To the reader: each result here is what a machine-learned model estimates the named functional would give, not a calculation or measurement. Some random noise has been added.

[ML-estimated r2SCAN meta-GGA] The segregation energy (dopant energy at the best interface site minus that inside the semiconductor) for the Mg-on-Si substitution placed at the Hf2Au-on-Si(110) interface (remark: an idealized interface) is -3.0 eV.
System: the Mg(0001)-on-V-terminated A15-structured V3Si(001) interface carrying P at 1.00 monolayer coverage (remark: this method has passed no lab check, and failed one on pairs that react); functional: ML-estimated r2SCAN+rVV10; work of separation (relaxed separated slabs minus the joined interface, per unit area, with the impurity on its preferred side): 1.9 J/m^2.
The table lists the ML-estimated HSE06 hybrid DFT pairing energy (> 0 is attractive) for neutral defects for Sr on Ge's site next to interstitial Ta in zinc-blende SiGe (F-43m, an ordered alloy) as 2.7 eV.
The short answer is that the ML-estimated HSE06 hybrid DFT association energy for neutral defects (> 0 is attractive) for a C–Mn defect pair (C_{Si}–Mn_{i}) in zinc-blende Si0.5Ge0.5 (chemically ordered alloy) is about 1.1 eV.
For the vacancy–Pt complex (V_B–Pt_B) in zincblende BAs, the binding energy Eb for neutral defects (positive = bound) expected from ML-estimated HSE06 hybrid DFT is 3.6 eV.
In the case of a H dopant on a N site adjacent to the Sc interstitial in aluminum nitride (AlN), the pairing energy (isolated defects minus complex) for neutral defects from ML-estimated HSE06 hybrid DFT is 1.89 eV.
The ML-estimated HSE06 hybrid DFT data give the binding energy (positive if they attract) (between neutral defects) for the cobalt–hafnium complex (Co<sub>i</sub>–Hf<sub>i</sub>) in 2H-WSe<sub>2</sub> (No. 194) as about 1.14 eV.
For the separation energy per unit area (after relaxation, impurity kept on the side that minimizes the energy) for the interface between CuAu(101) and rhombohedral oxyfluoride-structured YOF(0001) containing C impurities at 7.3e14 cm⁻² (remark: this method failed a lab check: a work of adhesion's change between two substrates), the ML-estimated r2SCAN+rVV10 value is 0.3 J/m^2.
The ML-estimated HSE06 hybrid DFT binding energy (positive if they attract) (between neutral defects) for the complex formed by P replacing O and Se replacing O (P_O–Se_O) in bixbyite In2O3 is 0.29 eV.
Method: ML-estimated HSE06 hybrid DFT; property: binding energy Eb for neutral defects (positive means attraction); structure: Cu at an interstitial site paired with C at an interstitial site (Cuᵢ–Cᵢ) in 2H-tungsten diselenide; value: 0.8 eV.
With exchange and correlation described by ML-estimated HSE06 hybrid DFT, the binding energy (positive if they attract) (between neutral defects) for Ba on Ge's site next to interstitial H in zinc-blende SiGe (F-43m, an ordered alloy) is 2.4 eV.
According to ML-estimated HSE06 hybrid DFT, the interstitial detachment energy (cost of moving the added interstitial far from the cluster, all species neutral) for diamond-cubic germanium (Fd-3m, No. 227) containing one vanadium atom in an interstitial position attached to a vacant site bordered by three Sb in substitutional positions equals 1.8 eV.
Note that the ML-estimated r2SCAN meta-GGA work of separation for the Sn(100)/Sc-terminated aluminium diboride-structured ScB2(0001) interface after the addition of 11.7 N atoms per square nanometre (remark: not checked against measurements) is 1.6 J/m^2.
The table lists the ML-estimated r2SCAN+rVV10 separation energy per unit area (after relaxation, impurity kept on the side that minimizes the energy) for an interface holding 2.4 atoms of C per square nanometre between Cu(111) and lithium niobate-structured LiNbO3(11-20) (remark: this method failed a lab check: a work of adhesion's change between two substrates) as 1.13 J/m^2.
Turning to the dopant-decorated vacancy C4V in diamond-cubic Ge (Fd-3m) after capturing the Fe_i defect, the ML-estimated HSE06 hybrid DFT interstitial binding energy (relative to the existing neutral cluster and a distant neutral interstitial, positive if bound) amounts to 2.4 eV.
For B occupying one Si site at the interface of Si(111) with an overlayer of Pd (remark: an idealized interface), the interfacial segregation energy (energy at the preferred interface site, taking the semiconductor interior as zero) at the ML-estimated r2SCAN meta-GGA level of theory is about -0.7 eV.
